CoErS$_2$ in Amm2, orthorhombic, (100) face by ML-r²SCAN -> work function 4.31 eV
a-Al$_2$O$_3$/Mg$_3$Ba interface, interfacial oxygen 4.5 nm⁻² by ML-r²SCAN (remark: a learned potential made the glass) -> unrelaxed work of separation 2.25 J/m²